Estimated by a model fitted to DFT

At the ML-r2SCAN+rVV10 level, barium(110)/B-terminated niobium diboride (0001) (aluminium diboride type) (remark: this method has passed no lab check, and failed one on pairs that react) shows a work of separation of 2.8 J/m².

At the ML-r2SCAN+rVV10 level, a film of V3B2(201) (P4/mbm) on ScPt3(110) (Pm-3m) shows a work of separation of 5 J/m².

According to ML-r2SCAN+rVV10, a film of yttrium monoselenide (100) (Fm-3m) on barium orthoplumbate (110) (I4/mmm) (remark: this method failed a lab check: work of separation) has a work of separation of 2.3 J/m².

According to ML-r2SCAN+rVV10, Be(0001) on C-ended Ti3AlC(111) (antiperovskite structure) (remark: this method has passed no lab check, and failed one on pairs that react) has a work of separation of 3.9 J/m².

At the ML-r2SCAN+rVV10 level, a film of barium oxide (100) (Fm-3m) on calcium titanate (100) (Pnma) shows a work of separation of 0.7 J/m².

According to ML-r2SCAN+rVV10, a film of yttrium sesquicarbide (100) (I-43d) on iridium triphosphide (100) (Im-3) (remark: this method failed a lab check: work of separation) has a work of separation of 2.5 J/m².

At the ML-r2SCAN+rVV10 level, P42/mnm IrO2(101) on Immm Na2PtO2(001) (remark: this method failed a lab check: work of separation) shows a work of separation of 1.2 J/m².

According to ML-r2SCAN+rVV10, a film of iridium oxide (100) (P4_2/mnm) on hafnium disulfide (0001) (P-3m1) (remark: this method failed a lab check: work of separation) has a work of separation of 1 J/m².

At the ML-r2SCAN+rVV10 level, bismuth(0001)/lanthanum indate (001) (orthorhombic perovskite type) (remark: this method failed a lab check: a work of adhesion's change between two substrates) shows a work of separation of 0.5 J/m².

According to ML-r2SCAN+rVV10, a film of Nb4AlC3(0001) (P6_3/mmc) on indium arsenide (111)A (F-43m) (remark: this method failed a lab check: work of separation) has a work of separation of 3.1 J/m².

According to ML-r2SCAN+rVV10, Fm-3m ThN(100) on Pnma CaTiO3(010) (remark: this method failed a lab check: work of separation) has a work of separation of 2 J/m².

According to ML-r2SCAN+rVV10, a film of BaAg5(0001) (P6/mmm) on rhodium silicide (111) (P2_13) has a work of separation of 2.3 J/m².

At the ML-r2SCAN+rVV10 level, P-4m2 CdZnTe2(100) [zincblende (110)] on P21/c SrNb2O6(010) shows a work of separation of 0.4 J/m².

At the ML-r2SCAN+rVV10 level, a film of silver subfluoride (10-10) (P-3m1) on Ca4As2O(001) (I4/mmm) (remark: this method failed a lab check: work of separation) shows a work of separation of 1.9 J/m².

At the ML-r2SCAN+rVV10 level, a film of zinc orthostannate (010) (Imma) [spinel (110)] on zinc diselenide (110) (Pa-3) shows a work of separation of 1 J/m².

According to ML-r2SCAN+rVV10, a film of cadmium diarsenide (100) (I4_122) on BaCu2Se2(001) (Pnma) has a work of separation of 1 J/m².